Machine-learning estimates, not calculations

compound	theory	remark	W_sep [J/m²]
TiB(001) (Pnma) on a MgAg(111) (Pm-3m) substrate	ML-estimated r²SCAN+rVV10	-	2.5
Ir(111)/Ta2C(01−11) stack	ML-estimated r²SCAN+rVV10	this method has passed no lab check, and failed one on pairs that react	5
Ba3MgNb2O9(0001) (P-3m1) on a SiGe(110) (F-43m) substrate	ML-estimated r²SCAN+rVV10	-	1.1
Fm-3m NbC(100) on Fd-3m TiW(111) [bcc (111)]	ML-estimated r²SCAN+rVV10	-	3.8